# Approximate values from a learned model for materials that may not exist (not first-principles results)

We ran ML-r2SCAN shifted to the HSE06 gap on Gd$_3$I$_3$KNO$_2$ (space group C2/m, monoclinic) and found that its real part of the complex refractive index at 589 nm is 2.1. When Ca2MgRhO6 (space group C2/m) is calculated with ML-r2SCAN shifted to the HSE06 gap, the real part of the complex refractive index at 589 nm is 2.8.